All values below are estimates from a machine-learned model of what the named method would give, not calculations or measurements. Some random noise has been added.

When the defect in Si (Fd-3m) made by adding the Pt interstitial to a complex of one vacancy and four C on adjoining lattice sites (remark: all defects neutral) is treated with ML-HSE06, the incremental interstitial binding energy is 1.6 eV.
This section concerns an extra C atom between lattice sites trapped by a vacancy with one As on neighbouring lattice sites in Si (Fd-3m), whose interstitial binding energy (relative to the existing neutral cluster and a distant neutral interstitial, positive if bound) in ML-HSE06 is 5.1 eV.
Entry for a substitutional Cd atom and one La atom in place of a host Ge atom side by side in Ge: ML-HSE06 neutral complex binding energy = about 1.3 eV.
When one Sc atom in an interstitial position and Ta occupying one Ge site side by side in SiGe, ordered as zinc blende (the real alloy is random) is treated with ML-HSE06, the pairing energy (isolated neutral defects minus neutral pair, positive if bound) is 1.4 eV.
The ML-HSE06 number for the neutral-state binding energy of a defect pair in SiGe (F-43m) with a single N interstitial next to Ru at an interstitial site is 1.6 eV.
If you need the pair binding energy (energy of the isolated neutral defects minus that of the neutral pair) for a complex of a single H interstitial and interstitial Zn at nearest-neighbour separation in SiGe, ML-HSE06 gives about 1.16 eV.
